InFeO3(1 0 0) surface (#12)
functional: ML-r²SCAN
surface energy: 0.67 J/m2

amorphous H91Si9 at 3.483 g/cm³
functional: ML-r²SCAN+rVV10
remark: a learned potential made the glass
formation energy: 0.11 eV/atom

amorphous Si19.9Al7.8Zr7.8O59.3N5.2
functional: ML-r²SCAN+rVV10
remark: a learned potential made the glass
density: 3.15 g/cm³

Y2GaHf3N3 (C2/m), (11-3) surface
functional: ML-r²SCAN
surface energy: 1.67 J/m2

V2MnBaO8 (#12)
functional: ML-HSE06
electronic permittivity: 4.07

Ca-terminated CaZrO3(010) (orthorhombic perovskite structure)/Cr(110) interface
functional: ML-r²SCAN+rVV10
remark: this method failed a lab check
work of separation: 1.42 J/m²

Ga solute in Ir at 550 K
functional: ML-r²SCAN
free energy of segregation to grain boundaries: -0.43 eV

GeSn (Sn fraction 0.125)/InAlAs (In fraction 0.5625) heterojunction, pseudomorphic on MgS0.125Se0.875(001)
functional: ML-HSE06 + SOC
remark: this method failed a lab check
hole barrier from the first layer into the second: 0.88 eV

amorphous Si-Zn-B-Al-O (cation ratio Si:Zn:B:Al = 52:22:20:6)
functional: ML-r²SCAN with HSE06's shift
remark: a learned potential made the glass; this method failed a lab check
predicted Tauc gap: 5.19 eV

CdScPSe (#156)
functional: ML-r²SCAN
electronic permittivity by r2SCAN: 9.9

K0.5Na0.5TaO3/KTa0.5Sb0.5O3 on PrLuO3(001)
functional: an ML model of a dielectric-dependent hybrid + SOC
remark: this method failed a lab check
hole barrier from the first layer into the second: 0.33 eV

amorphous Zr0.8Hf0.2O1.45N0.36 on GaN
functional: ML-r²SCAN with hybrid band edges
remark: a learned potential made the glass; this method failed a lab check
electron barrier: 0.87 eV

Ni2B/Si(110)
functional: ML-r²SCAN
interface energy: 0.29 J/m²

TiHfP(0 0 1) surface (#139)
functional: an ML model of the study of adsorption in HSE06+D4 (starting from r²SCAN's structures)
adsorption energy of H by HSE06+D4: -0.86 eV

Cu(111) on KBr(110) (rock salt structure)
functional: ML-r²SCAN+rVV10
remark: this method failed a lab check
work of separation: 0.47 J/m²

TiAsNbO6 (#1)
functional: ML-r²SCANh
static permittivity: 25.4

I4/mcm Fe2B(001) on Pn-3m Ag2O(110)
functional: ML-r²SCAN+rVV10
remark: this method failed a lab check
work of separation: 3.33 J/m²

MgPd/a-SiO2
functional: ML-r²SCAN
remark: a learned potential made the glass; this method failed a lab check
effective work function: 3.50 eV

RuAl/a-SiO2
functional: ML-r²SCAN
remark: a learned potential made the glass
unrelaxed work of separation: 0.96 J/m²

Pd4AuIn (P4/mmm), (100) surface
functional: ML-r²SCAN
work function: 4.69 eV

TaV2/Si(110)
functional: ML-r²SCAN with HSE06 band edges
remark: this method failed a lab check
electron barrier: 0.44 eV

amorphous Ti71La29 oxide
functional: ML-r²SCAN with HSE06's shift
remark: a learned potential made the glass; this method failed a lab check
predicted Tauc gap: 4.26 eV

Cr2ZrSi2(0 0 1) surface (#139)
functional: ML-r²SCAN
work function: 3.44 eV

La7Zn7Si8Ni6(2-1-13) surface (#148)
functional: ML-r²SCAN
surface energy: 1.21 J/m2

ZrKRbO3 (#15), at 300 kelvin
functional: ML-r²SCAN
isotopically pure lattice thermal conductivity: 2.36 W/(m K)

amorphous hafnium-niobium-boron (30 at.% Hf, 16 at.% Nb and 54 at.% B)
functional: ML-r²SCAN
remark: a learned potential made the glass
density: 9.82 g/cm³

NiGa4Cr2Sc3 (#162)
functional: ML-r²SCAN
energy of formation: -0.46 eV/atom

Ag4CuSbSe4S6 (#217)
functional: ML-r²SCAN
predicted band gap: 0.00 eV

CeRhO2(10-14) surface (#166)
functional: ML-r²SCAN
work function: 2.99 eV

Ga4Zn2Y3 (#12)
functional: ML-r²SCAN
energy of formation: -0.69 eV/atom

ZnPd2Mn (#225)
functional: ML-r²SCAN
plasma frequency: 5.96 eV

ordered KTe0.5Se1.5(0 1 1) surface (#14)
functional: ML-r²SCAN
ionization energy: 4.97 eV